Approximate values from a learned model for materials that may not exist (not simulated directly).

When intermetallic ScSn2Bi3 [P-43m, No. 215] is calculated with ML-r2SCAN+rVV10, the shear modulus is 13.2 GPa.

When intermetallic Li2TaRh4Al [P4/mmm, No. 123] is calculated with ML-DFT-PBEsol, the shear modulus is 83 GPa.

We ran ML-DFT-r2SCAN on Nb5Mo4Ru [P4/mmm] and found that its shear modulus is 84 GPa.

When BaRh2Ga5 [Immm] is calculated with ML-DFT-r2SCAN, the shear modulus is 31.8 GPa.